Estimates, from a fitted model

compound | ML-estimated formation enthalpy [eV/atom]
Co(SbS2)2 is -0.36
TmSi3As8 is -0.33
TiGe3 is -0.34
TaZn2 is -0.15
Hf4C5I3N11 is -0.67
Cl0.9903W0.0097 is -0.23
Zn3Cr4Se9 is -0.77
CsH2IO is -1.3